Estimated by a model fitted to DFT

compound, theory, remark, work of separation [J/m²]
TiO2-terminated SrTiO3(001) (cubic perovskite type) with a Ce(111) overlayer, ML-estimated r²SCAN+rVV10, this method failed a lab check: a work of adhesion's change between two substrates, 2.39
Co(0001) [P63/mmc] on top of CaMg2As2(10-11) [P-3m1], ML-estimated r²SCAN+rVV10, this method failed a lab check: work of separation, 1.25
F-43m GaP(110) on Fm-3m Mg2Ge(110), ML-estimated r²SCAN+rVV10, -, 1.1
TiSb2(110) [I4/mcm] on top of PtF4(010) [Fdd2], ML-estimated r²SCAN+rVV10, this method failed a lab check: work of separation, 4.66
Ru(0001) [P63/mmc] on top of TaSe3(10-1) [P21/m], ML-estimated r²SCAN+rVV10, -, 1.39
CaO2(001) [I4/mmm] on top of K2O(111) [Fm-3m], ML-estimated r²SCAN+rVV10, -, 0.44
Ag(100) [Fm-3m] on top of CoSi(100) [P213], ML-estimated r²SCAN+rVV10, -, 2.22
Ba3As2O8(0001) [R-3m] on top of CaMg2As2(0001) [P-3m1], ML-estimated r²SCAN+rVV10, -, 0.6
HfGeO4(112) (scheelite type) with a Cu(001) overlayer, ML-estimated r²SCAN+rVV10, this method failed a lab check: a work of adhesion's change between two substrates, 1.73
Pm-3n W(111) on P63/mmc NiSb(0001), ML-estimated r²SCAN+rVV10, -, 5.36
HfW2(111) [Fd-3m] on top of InGaSb2(001) [P-4m2] [zincblende (100)], ML-estimated r²SCAN+rVV10, this method failed a lab check: work of separation, 3.52
CuNbO3(110) [C2/m] on top of AlInN2(010) [Pmc21] [wurtzite (10-10)], ML-estimated r²SCAN+rVV10, -, 1.5
LaTe(100) [Fm-3m] on top of ZrH2(112) [I4/mmm], ML-estimated r²SCAN+rVV10, -, 1.21
CdTe(110) [F-43m] on top of AgCd2GaS4(100) [Pmn21], ML-estimated r²SCAN+rVV10, -, 0.41
Nb2B3(010) [Cmcm] on top of La2O3(110) [Ia-3], ML-estimated r²SCAN+rVV10, this method failed a lab check: work of separation, 1.55
Fd-3m PrPt2(110) on R-3 CaSnO3(10-14), ML-estimated r²SCAN+rVV10, this method failed a lab check: work of separation, 2.19